Formula & Symmetry & System & Method & E$_{vac}$ − E$_{VBM}$ [eV] \\
\hline
lanthanum aluminum oxide (LaAlO$_3$) & Pbcm, orthorhombic & (110) surface plane, from the bulk band edges & ML-r2SCAN & 6.24 \\
Bi$_4$Y$_{20}$Se$_{27}$O$_9$ (110) & Cmc2$_1$, orthorhombic & from the bulk band edges & ML-r2SCAN & 5.55 \\
calcium silicon nitride (CaSiN$_2$) & I-42d, tetragonal & (110) surface plane, from the bulk band edges & ML-HSE06 & 5.04 \\
Ba$_2$TlF$_5$ (20-1) & Cm, monoclinic & from the bulk band edges & ML-r2SCAN & 5.97 \\
Pt$_4$Ti$_2$ZrSb$_4$ (101) & I-42m, tetragonal & from the bulk band edges & ML-r2SCAN & 4.70 \\
ScLa$_3$O$_6$ (14-50) & R-3, rhombohedral & from the bulk band edges & ML-r2SCAN & 4.52 \\
Zn$_7$Ti$_2$Ge$_3$O$_{17}$ (010) & Pcca, orthorhombic & from the bulk band edges & ML-r2SCAN & 6.77 \\
InBiO$_4$ (111) & P2/c, monoclinic & from the bulk band edges & ML-r2SCAN & 7.25 \\